Surrogate-model predictions

Calculations on Cr_i–Cu_i in 4H-silicon carbide with ML-predicted DFT-HSE06 yield a pair binding energy (Cr_i¹⁺ + Cu_i¹⁺ -> (Cr_i-Cu_i)²⁺, isolated defects minus complex) of 0.06 eV.
Calculations on I on O's site next to interstitial Be in monoclinic HfO2 (space group P21/c) with estimated DFT-HSE06 (remark: shallow levels aren't counted) yield a transition level ε(1+/3+) measured from the VBM of 3.99 eV.
With ML-predicted DFT-HSE06, we obtain for Hf_Al–Co_i in theta-aluminum oxide (space group C2/m, #12) a pair binding energy (Hf_Al⁰ + Co_i⁰ -> (Hf_Al-Co_i)⁰, isolated defects minus complex) of 1.22 eV.